A fitted model's guesses for possibly hypothetical materials (not simulated directly)

We ran ML-r2SCAN+rVV10 with HSE06 band edges on RbErS2(10-14) (R-3m)/silicon(110) (Fd-3m) (remark: 4f levels left out) and found that its band offset VBM(RbErS2) − VBM(Si) is -1.77 eV.
When a neutral O vacancy in Sr4Ni3O9 (space group P321) (O-rich) is calculated with ML-DFT (r2SCAN), the defect formation energy is 1.80 eV.